Estimated by a model fitted to DFT

ML-predicted r2SCAN+rVV10 predicts that LiPb(11-20) grown on AlF3(11-20) (remark: this method failed a lab check: work of separation) has a work of separation W_sep of 0.72 J/m².